Calculated results with some random noise added

According to approximate HSE06, a nearest-neighbor pair of nitrogen replacing a carbon atom and an Al_Si substitution in 3C-SiC (F-43m) has a complex binding energy for total charge 0 of 1.26 eV.

At the approximate HSE06 level, the C_O-Zn_Ga pair in beta-Ga2O3 shows a binding energy (positive if they attract) (C_O(0) + Zn_Ga(-1) → C_O–Zn_Ga(-1)) of -0.64 eV.

According to approximate HSE06, Hf substituting for Al adjacent to C on the O sublattice in sapphire (Al2O3) (remark: C_O–Hf_Al(+4) may not be converged; the host may rearrange around C_O–Hf_Al(+4)) has a complex binding energy, C_O(+3) + Hf_Al(+1) → C_O–Hf_Al(+4) of -1.22 eV.

At the approximate HSE06 level, a nearest-neighbor pair of Sn replacing an In atom and N on the O site in bixbyite In2O3 (remark: N_O–Sn_In(+5) has rearranged away from the named sites; the host may rearrange around N_O–Sn_In(+5); N_O–Sn_In(+5) may not be converged) shows an energy released by the reaction N_O(+4) + Sn_In(+1) → N_O–Sn_In(+5) of -1.76 eV.

At the approximate HSE06 level, a complex of a N atom occupying an O site and Sn at a Si site in alpha-quartz SiO2 (P3221) shows a charge-neutral pair binding energy of -0.25 eV.

At the approximate HSE06 level, a nearest-neighbor pair of N on the O site and Ge substituting for La in hexagonal La2O3 shows a binding energy (positive if they attract) (Fermi level at mid-gap) of 0.93 eV.

At the approximate HSE06 level, a nearest-neighbor pair of an extra, interstitial oxygen atom and tungsten in place of one indium atom in crystalline InGaZnO4, with Ga and Zn ordered in rows (remark: W_In(+3) may not be converged) shows a binding energy associated with W_In(+3) + O_i(0) → W_In–O_i(+3) of 0.29 eV.

According to approximate HSE06, the first-neighbour pair formed by a vacant O site and Y occupying one Zr site in HfZrO4 (Pc) (an ordered alloy) has a binding energy of the neutral pair of 3.35 eV.

According to approximate HSE06, the first-neighbour pair formed by Hf occupying one Al site and the V_O defect in rhombohedral LaAlO3 (R-3c) has a defect-pair binding energy for Hf_Al(+1) + v_O(+1) → Hf_Al–v_O(+2) of -0.82 eV.

According to approximate HSE06, the nearest-neighbour configuration of a single N interstitial and the Ge_Si substitutional defect in silicon has a charge-neutral pair binding energy of 0.27 eV.